Zr3C2As (space group P63/mmc) by ML-DFT (r2SCAN) -> shear modulus 114 GPa
Ca2Mo2C3 (space group C2/m), (001) surface by ML-DFT (r2SCAN) -> surface energy 1.2 J/m2